| Formula | Theory | Remark | Estimated gap without tail states [eV] |
|---|---|---|---|
| amorphous Ge29Te48S23 | ML-HSE06 hybrid DFT | a learned potential made the glass | 1.5 |